Estimated by a model fitted to DFT

[ML-DFT (r2SCAN)] CdTe (F-43m), P migration by the interstitial mechanism, zinc-blende, charge +5: migration barrier = 1.63 eV
[surrogate hybrid DFT (HSE06)] rutile tin dioxide (P4₂/mnm, No. 136), diffusion of interstitial scandium, q = +3: migration barrier = 0.51 eV
[ML-predicted hybrid DFT (HSE06)] InP (indium phosphide), tin atom occupying an indium lattice site complexed with a lutetium atom occupying an indium lattice site (Sn_In–Lu_In): binding energy Eb for neutral pair from neutral constituents (energy released on pairing) = -0.01 eV
[surrogate hybrid DFT (HSE06)] zincblende SiGe, tin atom occupying a silicon lattice site complexed with a palladium atom occupying a germanium lattice site (Sn_Si–Pd_Ge), an ordered alloy (remark: shallow levels aren't counted): double acceptor level (1-/2-) above Ev = 1.09 eV